Estimates for ideal, clean interfaces

formula  functional  remark  work of separation [J/m²]
P-4m2 AlGaAs2(001) [zincblende (100)] on I4/mcm AgAuF4(100)  ML-estimated r2SCAN+rVV10  -  1.2
P-62m TaN(10-10) on P6/mmm ScB2(11-20)  ML-estimated r2SCAN+rVV10  -  5.5
P63/mmc Zr(0001) on R-3m As(0001)  ML-estimated r2SCAN+rVV10  -  1.9
cubic GaAs(110) with a monoclinic TiO(201) overlayer  ML-estimated r2SCAN+rVV10  this method failed a lab check: work of separation  1.6
cubic LaRu2(100) with a hexagonal Hf5Ge3(10-10) overlayer  ML-estimated r2SCAN+rVV10  -  3.7
C2/m As2Te3(201) on P4/mbm RbAlF4(111)  ML-estimated r2SCAN+rVV10  -  0.2
rhombohedral Y2C(0001) with a tetragonal TiAl3(112) overlayer  ML-estimated r2SCAN+rVV10  -  2.5
tetragonal MoSi2(110) with a monoclinic NbAs2(001) overlayer  ML-estimated r2SCAN+rVV10  -  3.1